Task: estimate the ML-r2SCAN result for a film of VCo2Ga on β-Ga2O3(100).
Answer: interface energy 1.95 J/m²

Task: estimate the ML-r2SCAN result for V3Sn on Si(111), with segregated W.
Answer: interface energy 0.27 J/m²

Task: estimate the ML-r2SCAN result for NbS on Si(001).
Answer: interface energy 0.69 J/m²

Task: estimate the ML-r2SCAN result for MgRh on β-Ga2O3(001).
Answer: interface energy -0.71 J/m²

Task: estimate the ML-r2SCAN result for a film of CuSe2 on Ge(111).
Answer: interface energy 0.08 J/m²

Task: estimate the ML-r2SCAN result for a film of Rh on AlN(000-1).
Answer: interface energy 2.28 J/m²

Task: estimate the ML-r2SCAN result for a film of ZrRu2 on N-terminated diamond(100).
Answer: interface energy 2.38 J/m²

Q: What does ML-r2SCAN give for InP3 on CdSe(000-1)?
A: The interface energy is 0.61 J/m².

Q: What does ML-r2SCAN give for a film of TaIr3 on In2AsP(001)?
A: The interface energy is 1.17 J/m².

Task: estimate the ML-r2SCAN result for a film of Re2P on AlP(001).
Answer: interface energy 1.56 J/m²

Task: estimate the ML-r2SCAN result for a film of YGa6 on AlGaN2(10-10).
Answer: interface energy 0.93 J/m²

Q: What does ML-r2SCAN give for Eu on α-Ga2O3(0001)?
A: The interface energy is -5.43 J/m².

Task: estimate the ML-r2SCAN result for a film of PdBi2 on CdSe(000-1).
Answer: interface energy 0.40 J/m²

Q: What does ML-r2SCAN give for a film of Mo2N on 4H-SiC(0001)?
A: The interface energy is 1.08 J/m².

Q: What does ML-r2SCAN give for PdCu3 on InAlAs2(110)?
A: The interface energy is 0.64 J/m².

Q: What does ML-r2SCAN give for a film of PdGe on BP(001)?
A: The interface energy is 1.04 J/m².